Approximate values: calculated results with some random noise added.

Property: E$_{b}$ (solute–vacancy, positive = attractive); system: vacancy-mediated indium diffusion on the tantalum sublattice in bcc tantalum metal (#229); approximate r2SCAN meta-GGA value: about 0.29 eV.
Going by approximate r2SCAN meta-GGA, the E$_{b}$ (solute–vacancy, positive = attractive) for vacancy-mediated gold diffusion on the nickel sublattice in fcc nickel (#225) should be 0.30 eV.
The predicted E$_{b}$ (solute–vacancy, positive = attractive) for vacancy-mediated zinc diffusion on the titanium sublattice in hcp titanium (#194), using approximate r2SCAN meta-GGA, is 0.09 eV.
For reference, the approximate r2SCAN meta-GGA E$_{b}$ (solute–vacancy, positive = attractive) for vacancy-mediated germanium diffusion on the rhodium sublattice in fcc metallic rhodium (#225) is 0.2 eV.
Within the approximate r2SCAN meta-GGA approximation, the E$_{b}$ (solute–vacancy, positive = attractive) for vacancy-mediated vanadium diffusion on the niobium sublattice in bcc niobium metal (#229) takes the value 0.2 eV.
Approximate r2SCAN meta-GGA puts the E$_{b}$ (solute–vacancy, positive = attractive) for vacancy-mediated molybdenum diffusion on the iridium sublattice in fcc iridium (#225) at -0.15 eV.
Based on approximate r2SCAN meta-GGA, the E$_{b}$ (solute–vacancy, positive = attractive) for vacancy-mediated zinc diffusion on the ruthenium sublattice in hcp ruthenium metal (#194) is estimated at about 0.4 eV.
The approximate r2SCAN meta-GGA E$_{b}$ (solute–vacancy, positive = attractive) for vacancy-mediated platinum diffusion on the silver sublattice in fcc elemental silver (#225) is 0.0 eV.
The E$_{b}$ (solute–vacancy, positive = attractive) obtained with approximate r2SCAN meta-GGA for vacancy-mediated chromium diffusion on the tungsten sublattice in bcc wolfram (#229) (remark: The final single points moved r2SCAN's barrier by +0.25 eV, so it depends on the k-points, or on which electronic state a run finds) is 0.0 eV.
Based on approximate r2SCAN meta-GGA, the E$_{b}$ (solute–vacancy, positive = attractive) for W migration by the vacancy mechanism in Ru (P63/mmc, hcp, on Ru's site, paired with a vacancy of Ru) is estimated at about 0.0 eV.
Property: E$_{b}$ (solute–vacancy, positive = attractive); system: In migration by the vacancy mechanism in Al (Fm-3m, fcc, on Al's site, paired with a vacancy of Al); approximate r2SCAN meta-GGA value: about 0.27 eV.
Using approximate r2SCAN meta-GGA, we find that the E$_{b}$ (solute–vacancy, positive = attractive) for Ti migration by the vacancy mechanism in W (Im-3m, bcc, on W's site, paired with a vacancy of W) is about -0.06 eV.
In approximate r2SCAN meta-GGA, the E$_{b}$ (solute–vacancy, positive = attractive) associated with Mn migration by the vacancy mechanism in Ag (Fm-3m, fcc, on Ag's site, paired with a vacancy of Ag) is -0.01 eV.
